Machine-learning estimates, not calculations

{"compound": "rutile GeO2", "space_group": "P42/mnm", "system": "vacancy of Ge next to interstitial vanadium (V, which isn't a vacancy)", "method": "ML-DFT-HSE06", "binding energy Eb (V_Ge′′′′ + vanadiumᵢ•• -> (V_Ge–vanadiumᵢ)′′, positive if bound) [eV]": 5.45}
{"compound": "wurtzite ZnO", "system": "B on Zn's site next to interstitial Li", "method": "estimated HSE06", "equilibrium binding energy at the valence band's top [eV]": -0.22}
{"compound": "zinc-blende CdTe", "system": "nearest-neighbour pair of one C atom in an interstitial position and one In atom in place of a host Cd atom", "method": "estimated HSE06", "remark": "shallow levels aren't counted", "energy of the +3/+1 transition below the conduction band bottom [eV]": 1.42}
{"compound": "bixbyite In2O3", "system": "Sc substituting for In beside I on the O site", "method": "ML-HSE06", "remark": "shallow levels aren't counted", "transition level above valence band (+3/+1) [eV]": 0.68}